Surrogate-model predictions for possibly hypothetical materials (not simulated directly):

[ML-r²SCAN] titanium tin oxide (TiSn3O8) (Cmmm, No. 65), temperature: 300: average lattice thermal conductivity κ_L at 300 K without isotope scattering (Boltzmann transport equation, r2SCAN) = 24.7 W m-1 K-1
[ML-r²SCAN] Nb25In6Cu9 intermetallic (R-3, No. 148), (10-11) face: vacuum work function = 4.10 eV
[ML-r²SCAN] Sc4Mn5Zn5Au2 intermetallic (P3, No. 143): ΔE_f = -0.33 eV/atom
[ML-RPBE] SmNi4In (F-43m), (110) surface: RPBE adsorption energy of CH3 = 0.49 eV
[ML-r²SCAN] strontium gallium tantalum oxide (SrGaTaO5) (C2/c, No. 15): optical permittivity ε_opt = 3.87
[ML-r²SCAN with HSE06 band edges] ZrNi2Ga on ZnO(000-1) (remark: this method failed a lab check): electron barrier height = 0.10 eV
[ML-r²SCAN+rVV10] P (Cmce, No. 64), dilute B on a lattice site: dissolution energy from the elemental solute = 0.88 eV
[ML-HSE06 with spin–orbit coupling] CdSe/In0.375Al0.625As0.125Sb0.875 heterostructure, coherently strained to (001)-oriented GaAs (remark: this method failed a lab check): VBM of CdSe relative to In0.375Al0.625As0.125Sb0.875 = -1.50 eV
[ML-r²SCANh] Ba4Ca2YAgHf8O24 (Pm, No. 6): ΔE_f = -3.56 eV/atom
[ML-HSE] InMnRhF6 (P321): estimated energy band gap = 3.34 eV
[ML-r²SCAN] ordered Sr0.5Ca0.5O2 (R-3, No. 148): ΔE_f = -2.05 eV/atom
[ML-r²SCAN] ScZrNi10 intermetallic (C2, No. 5): bulk modulus K = 186 GPa